Approximate values from a learned model (not simulated directly)

- Ag1 Cu2 Te4 V1 [P-42m], Ag vacancy (Vac(Ag)), at the chemical potential limit most favorable to the defect: ML-r²SCAN+rVV10 with HSE06 band edges (remark: further charges may be stable) E_form (E_F at midgap) 0.15 eV
- Ba1 P8 [P-1], As at the P position (As(P)), at the chemical potential limit most favorable to the defect: ML-r²SCAN with HSE06 band edges (remark: further charges may be stable) E_form (E_F at midgap) -0.01 eV